Crystal	Space group	Case	Functional	Remark	Result
SnNb3S6	P63/mcm	Sn and Nb on each other's sites, charge: 0	ML-DFT-r2SCAN	-	defect formation energy E_form of a closely spaced antisite pair 3.58 eV
Li10Mg3Mn7Sn3O24	Cmc21	temperature: 300	ML-DFT-r2SCAN	-	directionally averaged lattice thermal conductivity κ_l at 300 K for a monoisotopic composition (Peierls–Boltzmann equation, r2SCAN) 5.2 W/m·K
Rb2NaPuBr6	P21/c	-	ML-r2SCAN+U	-	formation energy from the elements -2.00 eV atom⁻¹
Ir3Ta on a-ZrO2, interfacial oxygen 4.5 nm⁻²	-	-	ML-DFT-r2SCAN	a learned potential made the glass; this method failed a lab check	WF_eff 4.78 eV